compound	functional	remark	interlayer separation energy [J/m²]
BL AuI	ML-r²SCAN+rVV10	this method failed a lab check	0.262
BL Tl2SeS	ML-r²SCAN+rVV10	this method failed a lab check	0.384
BL NbOCl2	ML-r²SCAN+rVV10	this method failed a lab check	0.218
BL TaOF3	ML-r²SCAN+rVV10	this method failed a lab check	0.387
BL CdI2O6	ML-r²SCAN+rVV10	this method failed a lab check	0.789
bilayer InBr3	ML-r²SCAN+rVV10	this method failed a lab check	0.176
BL KC3H3O3	ML-r²SCAN+rVV10	this method failed a lab check	0.223
BL Zr5As2Se4	ML-r²SCAN+rVV10	this method failed a lab check	0.382